GdKO<sub>7</sub>P<sub>2</sub> (P-1, triclinic)
functional: ML-HSE06, on the structure from r2SCAN
ε<sub>∞</sub> (HSE06): 2.59

ordered Ra<sub>3</sub>CaAg<sub>2</sub>Te<sub>0.5</sub>S<sub>4.5</sub> (R-3m, rhombohedral)
functional: ML-r²SCAN
optical dielectric constant calculated with r2SCAN: 5.38